We used a machine-learned model to estimate what the named method would give for every value below; these are not calculations or measurements. Some random noise has been added.

In estimated r²SCAN, the relaxed work of adhesion associated with In(101)/anti-anatase-structured Mo₂N(100) with 1.3e15 hydrogen atoms per square centimetre between film and substrate (remark: not checked against measurements) is 0.5 J/m².
The table lists the estimated HSE complex binding energy (energy released on pairing) for neutral defects for Ba on Ge's site next to Ga on Ge's site in diamond-cubic Ge (Fd-3m) as 0.5 eV.
Estimated r²SCAN predicts the solute segregation energy (energy with the dopant at its preferred interface site less that with it in the semiconductor) for a single beryllium atom replacing Si placed at the TaPt₂-on-Si(001) interface (remark: an idealized interface) to be -2.1 eV.
Note on Ta(110) on BaO-terminated cubic perovskite-structured BaTiO₃(001) with 2/3 ML of sulfur where the two meet (remark: not checked against measurements): relaxed interfacial work of separation with estimated r²SCAN is 0.41 J/m².
